crystal  space group  functional  result
CaMnGe2O7  C2  ML-HSE06  high-frequency dielectric constant 4.14
NiAsF5  P-1  ML-HSE06  high-frequency dielectric constant 2.44
rhombohedral CdZrO3  #161  ML-r2SCANh  high-frequency dielectric constant 4.45
rhombohedral In6TeO12  #148  ML-HSE06  high-frequency dielectric constant 4.09
Ca4ZrTi3O12  P1  ML-r2SCAN  high-frequency dielectric constant 5.06
monoclinic Ca7BaPt2O12  #5  ML-r2SCAN and HSE06  high-frequency dielectric constant 4.01
triclinic Sr3Zn3SeS2O3  #1  ML-r2SCAN  high-frequency dielectric constant 4.56
MnGa3O6  C2/c  ML-HSE06  high-frequency dielectric constant 4.00
monoclinic YSc3Se5S  #15  ML-r2SCAN and r2SCAN+rVV10  high-frequency dielectric constant 7.89
monoclinic Ca4EuO(BO3)3  #8  ML-r2SCAN and HSE06  high-frequency dielectric constant 2.89
tetragonal Na5BTe3O  #100  ML-r2SCAN  optical dielectric constant calculated with r2SCAN 4.12
orthorhombic Sc6ZnSn2S14  #17  ML-HSE06  high-frequency dielectric constant 6.42